Machine-learning estimates, not calculations

compound & theory & work of separation (WoS) [J/m2] \\
\hline
P6422 TaSi2(0001) on Im-3m Li(111) & ML-estimated r2SCAN+rVV10 & 2.26 \\